Surrogate-model predictions

[ML-estimated r2SCAN+rVV10] W(110)/Mo-terminated rhombohedral MoB2-type MoB2(0001) interface (remark: this method has passed no lab check, and failed one on pairs that react): work of separation = 6.25 J/m²
[ML-estimated r2SCAN+rVV10] α-Ga(001) on top of orthorhombic ZrPtGe(001): work of separation = 2.58 J/m²
[ML-estimated r2SCAN+rVV10] D03-ordered Fe3Al(110) on top of C49 ZrSi2(021): work of separation = 3.18 J/m²
[ML-estimated r2SCAN+rVV10] rhombohedral Y2C(0001) on top of trigonal SrMg2Bi2(0001) (remark: this method failed a lab check: work of separation): work of separation = 1.32 J/m²